Surrogate-model predictions

We ran surrogate r2SCAN on Sn migration by the interstitial mechanism in WS2 [P63/mmc] (bulk 2H, charge +2) and found that its migration barrier is 1.44 eV.